Approximate values from a learned model for materials that may not exist

GdY3ErLu3S12 in P-1 / ML-HSE / refractive index n 2.37
P31c Ge3N4(10-10) on R-3m KErTe2(10-14) / ML-r2SCAN+rVV10 / interface dipole barrier 0.51 eV
YAlF6 in R-3m / ML-DD-r2SCANH with spin-orbit coupling / bandgap difference (lowest direct − fundamental, DD-r2SCANH) 0.008 eV
Ca2In2Bi5 in P4/mmm / ML-r2SCAN+rVV10 / reflectivity (450 nm) 67.8 %
Sr24Ca9Mg4Bi2 in C2/m / ML-r²SCAN / imaginary part of the interband dielectric function at 1 eV 26.0
Y2Ag3Sn in Pmm2 / ML-r²SCAN / bandgap calculated with spin–orbit coupling (SOC) 0.00 eV
La4Mg3Ag in P4/mmm / ML-r²SCAN / energy of the lowest plasmon mode 10.5 eV
Ti12Cu4NiAu3 in R3m / ML-r²SCAN / reflectivity (633 nm) 58.8 %